These calculated values have been blurred a little, so none is exact.

For MgBr2 on MoSTe (remark: this method failed a lab check: barrier for holes), the VBM of MoSTe relative to MgBr₂ expected from approximate r2SCAN+rVV10 with HSE06 band edges is about 3.70 eV.
In the case of a bilayer with W₀.₇₅Mo₀.₂₅S₂ on top of ZrSSe (remark: this method failed a lab check: barrier for holes), the VBM of ZrSSe relative to Mo₀.₂₅W₀.₇₅S₂ from approximate r2SCAN+rVV10 with HSE06 band edges is about -0.8 eV.
The entry for antimonene on ZnPS3 (remark: this method failed a lab check: barrier for holes) records the approximate r2SCAN+rVV10 with HSE06 band edges VBM of ZnPS₃ relative to antimonene as about -2.3 eV.
We report the approximate r2SCAN+rVV10 with HSE06 band edges VBM of SnS relative to InSe for a bilayer with InSe on top of SnS (remark: this method failed a lab check: barrier for holes) as 1.2 eV.
In approximate r2SCAN+rVV10 with HSE06 band edges, the VBM of PbI₂ relative to CdI₂ associated with a bilayer with CdI₂ on top of PbI₂ (remark: this method failed a lab check: barrier for holes) is about 0.46 eV.
The short answer is that the approximate r2SCAN+rVV10 with HSE06 band edges VBM of GaS relative to HfS₂ for a bilayer with HfS₂ on top of GaS (remark: this method failed a lab check: barrier for holes) is about -0.10 eV.
In this work, the VBM of WTeS relative to MoTeS for a bilayer with MoTeS on top of WTeS (remark: this method failed a lab check: barrier for holes) at the approximate r2SCAN+rVV10 with HSE06 band edges level is about 0.3 eV.
Next is a bilayer with phosphorene on top of ZrNI (remark: this method failed a lab check: barrier for holes), where approximate r2SCAN+rVV10 with HSE06 band edges puts the VBM of ZrNI relative to phosphorene at 0.04 eV.
Within the approximate r2SCAN+rVV10 with HSE06 band edges approximation, the VBM of MoTe₂ relative to SbI₃ for a bilayer with SbI₃ on top of MoTe₂ (remark: this method failed a lab check: barrier for holes) takes the value about 1.62 eV.
